# Learned estimates of DFT results for known or invented materials (not calculations)

compound, method, remark, energy per unit area required to separate the layers [J/m^2]
CuTiSe3 homobilayer, ML-r2SCAN+rVV10, this method failed a lab check, 0.361
Li2Sn(OH)6 homobilayer, ML-r2SCAN+rVV10, this method failed a lab check, 0.463
FePSe3 homobilayer, ML-r2SCAN+rVV10, this method failed a lab check, 0.276
Ta2Ni3Te5 homobilayer, ML-r2SCAN+rVV10, this method failed a lab check, 0.354
bilayer InAlS3, ML-r2SCAN+rVV10, this method failed a lab check, 0.263
bilayer ReO3F, ML-r2SCAN+rVV10, this method failed a lab check, 0.289
Mg2Al2Te5 homobilayer, ML-r2SCAN+rVV10, this method failed a lab check, 0.227
Nb2TeS2 homobilayer, ML-r2SCAN+rVV10, this method failed a lab check, 0.373
CrO2Cl2 homobilayer, ML-r2SCAN+rVV10, this method failed a lab check, 0.186
Nb2Te6I homobilayer, ML-r2SCAN+rVV10, this method failed a lab check, 0.309
bilayer RbF(H2O)2, ML-r2SCAN+rVV10, this method failed a lab check, 0.551
CdBr(OH) homobilayer, ML-r2SCAN+rVV10, this method failed a lab check, 0.279
Bi2Te3 homobilayer, ML-r2SCAN+rVV10, this method failed a lab check, 0.301
HgCdAsBr homobilayer, ML-r2SCAN+rVV10, this method failed a lab check, 0.356
bilayer CuBiP2Se6 (space group 148), ML-r2SCAN+rVV10, this method failed a lab check, 0.271
SiS2 homobilayer, ML-r2SCAN+rVV10, this method failed a lab check, 0.232
TaGeTe homobilayer, ML-r2SCAN+rVV10, this method failed a lab check, 0.400
BiSbS3 homobilayer, ML-r2SCAN+rVV10, this method failed a lab check, 0.276
NbFe2I2 homobilayer, ML-r2SCAN+rVV10, this method failed a lab check, 0.309
PdI2O6 homobilayer, ML-r2SCAN+rVV10, this method failed a lab check, 0.803
ZrTiTe4 homobilayer, ML-r2SCAN+rVV10, this method failed a lab check, 0.343
SnTe2 homobilayer, ML-r2SCAN+rVV10, this method failed a lab check, 0.323
WAg2S4 homobilayer, ML-r2SCAN+rVV10, this method failed a lab check, 0.235
Hg3AsSe4I homobilayer, ML-r2SCAN+rVV10, this method failed a lab check, 0.314
TaFeSe3 homobilayer, ML-r2SCAN+rVV10, this method failed a lab check, 0.315
SiH homobilayer, ML-r2SCAN+rVV10, this method failed a lab check, 0.155
Pt2TlSe3 homobilayer, ML-r2SCAN+rVV10, this method failed a lab check, 0.478
Ta3Cl8 homobilayer, ML-r2SCAN+rVV10, this method failed a lab check, 0.234
bilayer Hf2PTe2, ML-r2SCAN+rVV10, this method failed a lab check, 0.355
Bi2O3 homobilayer, ML-r2SCAN+rVV10, this method failed a lab check, 0.414
bilayer GeH, ML-r2SCAN+rVV10, this method failed a lab check, 0.219
Ta2AgF12 homobilayer, ML-r2SCAN+rVV10, this method failed a lab check, 0.259